Surrogate-model predictions (not simulated directly)

## lanthanum disilicide (R-3m)
ML-r²SCAN results
mean linear thermal expansion at 300 K: 11 ppm/K

## CaYIrGa (Amm2)
ML-r²SCAN results
shear modulus: 28 GPa

## ZnTe0.4375Se0.5625/Ga0.75In0.25As heterostructure, pseudomorphic on InP(001)
ML-HSE06 + spin-orbit coupling results
remark: this method failed a lab check
hole barrier from the first layer into the second: -0.5 eV

## CeWO5 (C2/c)
ML-HSE results
predicted band gap: 3.3 eV

## hexagonal Ti2AlC(0001) on 2H-AgAlO2(11-20)
ML-r2SCAN+rVV10 results
remark: this method failed a lab check
work of separation: 4.0 J/m²

## NiSnF6 (R-3)
ML-r2SCAN+U and HSE06 results
static dielectric constant: 4.9

## CaMgSn4Se6 (P1)
ML-r2SCAN+rVV10 results
formation energy: -0.9 eV/atom

## Al12Au4Fe9Bi6 (P-31m), (10-11) surface
ML-RPBE results
adsorption energy of H by RPBE: -0.2 eV

## TiAl on diamond(001)
ML-r2SCAN with HSE06 band edges results
remark: this method failed a lab check
electron barrier: 3.8 eV

## Zr3FeN (Cmmm)
ML-r²SCAN results
plasma frequency: 2.2 eV

## CoTi(PO4)2 (P-1)
ML-PBEsol+U results
electronic permittivity: 3.8

## Ca4SrO5 (I4/m), C at the O position (CO), defect formation energy minimized over growth conditions
ML-r2SCAN with HSE06 band edges results
remark: further charges may be stable
formation energy with Fermi level in mid gap: 3.2 eV